Machine-learning estimates, not calculations

- YbSi2 (10-11) [P6/mmm]/TiTc (100) [Pm-3m]: ML-estimated r2SCAN+rVV10 work of separation W_sep 4.04 J/m2
- NbSi2 (10-10) [P6222]/SrF2 (110) [Fm-3m]: ML-estimated r2SCAN+rVV10 (remark: this method failed a lab check: work of separation) work of separation W_sep 0.89 J/m2
- Nb3B4 (101) [Immm]/ScAlO3 (100) [Pnma]: ML-estimated r2SCAN+rVV10 (remark: this method failed a lab check: work of separation) work of separation W_sep 2.22 J/m2
- Fm-3m Co(111) on Pm-3m ZrRh3(100): ML-estimated r2SCAN+rVV10 work of separation W_sep 4.3 J/m2
- BaMoO3 (100) [Pm-3m]/BaMoO4 (001) [I41/a]: ML-estimated r2SCAN+rVV10 (remark: this method failed a lab check: work of separation) work of separation W_sep 1.51 J/m2
- La (0001) [P63/mmc]/MgI2 (01-11) [P-3m1]: ML-estimated r2SCAN+rVV10 (remark: this method failed a lab check: work of separation) work of separation W_sep 0.83 J/m2
- R-3m Bi(0001) on Pm-3m MgAu(111): ML-estimated r2SCAN+rVV10 work of separation W_sep 0.98 J/m2
- ZrSi2 (010) [Cmcm]/V3Sn (100) [Pm-3n]: ML-estimated r2SCAN+rVV10 work of separation W_sep 4.01 J/m2
- Ti (0001) [P63/mmc]/GaN (0001)B [P63mc]: ML-estimated r2SCAN+rVV10 (remark: this method failed a lab check: work of separation) work of separation W_sep 4.06 J/m2
- YH2 (111) [Fm-3m]/Nb3Ge (111) [Pm-3n]: ML-estimated r2SCAN+rVV10 work of separation W_sep 2.33 J/m2
- ScPt3 (110) [Pm-3m]/V3B2 (201) [P4/mbm]: ML-estimated r2SCAN+rVV10 work of separation W_sep 4.97 J/m2
- Rh (110) [Fm-3m]/RbTmS2 (10-11) [R-3m]: ML-estimated r2SCAN+rVV10 (remark: this method failed a lab check: work of separation) work of separation W_sep 1.52 J/m2
- Co2Al9 (001) [P21/c]/VB2 (10-12) [P6/mmm]: ML-estimated r2SCAN+rVV10 work of separation W_sep 4.32 J/m2
- CdS (0001)A [P63mc]/GaAs (111)A [F-43m]: ML-estimated r2SCAN+rVV10 work of separation W_sep 0.87 J/m2
- IrO2 (101) [P42/mnm]/LiZn (100) [Fd-3m]: ML-estimated r2SCAN+rVV10 work of separation W_sep 3.26 J/m2
- NiB (010) [Cmcm]/Ti3Al (20-21) [P63/mmc]: ML-estimated r2SCAN+rVV10 work of separation W_sep 3.89 J/m2
- Se (10-10) [P3121]/LaBO3 (100) [Pnma]: ML-estimated r2SCAN+rVV10 work of separation W_sep 0.46 J/m2
- CuAl (10-1) [C2/m]/Cr2AlC (0001) [P63/mmc]: ML-estimated r2SCAN+rVV10 work of separation W_sep 3.96 J/m2
- ZrS3 (001) [P21/m]/NaNO3 (10-11) [R-3c]: ML-estimated r2SCAN+rVV10 work of separation W_sep 0.18 J/m2
- RuO2 (100) [P42/mnm]/Ta2N (10-10) [P-31m]: ML-estimated r2SCAN+rVV10 work of separation W_sep 4.1 J/m2
- CdSnP2 (110) [I-42d]/As2Se3 (010) [P21/c]: ML-estimated r2SCAN+rVV10 work of separation W_sep 0.38 J/m2
- In (101) [I4/mmm]/YOF (0001) [R-3m]: ML-estimated r2SCAN+rVV10 (remark: this method failed a lab check: work of separation) work of separation W_sep 0.31 J/m2
- Pt3Te4 (0001) [R-3m]/Hf2Si (101) [I4/mcm]: ML-estimated r2SCAN+rVV10 work of separation W_sep 1.66 J/m2
- Pm-3m TmIn3(100) on Im-3m Ir3Ge7(110): ML-estimated r2SCAN+rVV10 work of separation W_sep 2.38 J/m2
- CuAu (001) [P4/mmm]/PdGe (011) [Pnma]: ML-estimated r2SCAN+rVV10 work of separation W_sep 2.66 J/m2
- NbPd3 (001) [I4/mmm]/NdCd (110) [Pm-3m]: ML-estimated r2SCAN+rVV10 work of separation W_sep 3.1 J/m2
- Ca4Al6O13 (100) [I-43m]/BaS (100) [Fm-3m]: ML-estimated r2SCAN+rVV10 work of separation W_sep 0.89 J/m2
- PbS (110) [Fm-3m]/CuInSe2 (103) [I-42d]: ML-estimated r2SCAN+rVV10 work of separation W_sep 0.54 J/m2
- Pm-3m LaSn3(110) on P6/mmm MgB2(10-11): ML-estimated r2SCAN+rVV10 work of separation W_sep 1.59 J/m2
- CaCd2Sb2 (0001) [P-3m1]/CaIn2P2 (0001) [P63/mmc]: ML-estimated r2SCAN+rVV10 work of separation W_sep 1.29 J/m2
- valentinite-type Sb2O3 (100) with a Rh (001) overlayer: ML-estimated r2SCAN+rVV10 (remark: this method failed a lab check: a work of adhesion's change between two substrates) work of separation W_sep 1.05 J/m2
- RuP2 (101) [Pnnm]/InGaAs2 (001) [P-4m2] [zincblende (100)]: ML-estimated r2SCAN+rVV10 work of separation W_sep 1.64 J/m2